Within ML-r2SCAN with HSE06 band edges, InGaAs2(001) with a Co overlayer (remark: this method failed a lab check) is found to have an n-SBH of 0.02 eV.